Estimated by a model fitted to DFT

Task: estimate the estimated r2SCAN+rVV10 result for Pm-3m SrTiO3(100) on Fm-3m GeTe(100).
Answer: W_sep 0.6 J m⁻²

Task: estimate the estimated r2SCAN+rVV10 result for monoclinic HfSe3(001) with a cubic GaAs(100) overlayer.
Answer: W_sep 0.44 J m⁻²

Q: What does estimated r2SCAN+rVV10 give for rock-salt LiI(110) with a tetragonal BaSe3(100) overlayer?
A: The W_sep is 0.36 J m⁻².

Q: What does estimated r2SCAN+rVV10 give for β-CdUO4(010) with a tetragonal NiF2(100) overlayer?
A: The W_sep is 0.83 J m⁻².

Q: What does estimated r2SCAN+rVV10 give for tetragonal Ta4N5(100) with a cubic LaS(100) overlayer?
A: The W_sep is 1.87 J m⁻².

Task: estimate the estimated r2SCAN+rVV10 result for hexagonal Tc(10-11) with an orthorhombic Ti6Ge5(110) overlayer.
Answer: W_sep 4.76 J m⁻²

Task: estimate the estimated r2SCAN+rVV10 result for tetragonal BaWO4(101) with an orthorhombic Zr2Se(100) overlayer (remark: this method failed a lab check: work of separation).
Answer: W_sep 0.52 J m⁻²

Task: estimate the estimated r2SCAN+rVV10 result for hexagonal ZrB2(0001) with a B2 HoMg(100) overlayer.
Answer: W_sep 4.26 J m⁻²

Q: What does estimated r2SCAN+rVV10 give for a film of La(111) on scheelite-structured HfGeO4(112) (remark: this method failed a lab check: a work of adhesion's change between two substrates)?
A: The W_sep is 2.84 J m⁻².

Q: What does estimated r2SCAN+rVV10 give for hexagonal WB2(0001) with a CsCl-type TmTl(111) overlayer?
A: The W_sep is 3.3 J m⁻².

Q: What does estimated r2SCAN+rVV10 give for fcc Ag(111) with a cubic ZrMo2(111) overlayer?
A: The W_sep is 3.03 J m⁻².

Task: estimate the estimated r2SCAN+rVV10 result for R-3m PtCoO2(0001) on R-3 ZnSnF6(01-12) (remark: this method failed a lab check: work of separation).
Answer: W_sep 1.65 J m⁻²